These calculated values have been blurred a little, so none is exact

approximate HSE06 predicts that Nb in place of one Hf atom in monoclinic HfO2 has a E(0/-1) − E_VBM of 4.34 eV.